Approximate values from a learned model for materials that may not exist:

Task: estimate the ML-r2SCAN+rVV10 result for tetragonal W5Si3 (110)/Mn5Si3-type Y5Si3 (10-10) (remark: this method failed a lab check).
Answer: work of separation W_sep 3.49 J/m^2

Task: estimate the ML-r2SCAN with HSE06 band edges result for PtSi on an O-terminated diamond (110) substrate (remark: this method failed a lab check).
Answer: Schottky barrier height for electrons 3.34 eV